Calculated results with some random noise added

When Si on Hf's site next to a vacancy of Hf in HfSiO4 (I41/amd) is calculated with approximate HSE06, the transition level above valence band (-1/-2) is 1.63 eV.